Rough figures, taken from calculations and perturbed at random

1. α-Al2O3 [R-3c], nearest-neighbor pair of substitutional F on the O sublattice and a C_Al substitution: approximate HSE06 (remark: C_Al–F_O(-4) can rearrange into a lower defect; C_Al–F_O(-4) has rearranged away from the named sites; C_Al–F_O(-4) may not be converged; C_Al–F_O can rearrange into a lower defect; the host may rearrange around C_Al(-3)) fixed-charge binding energy (q = -4) 5.57 eV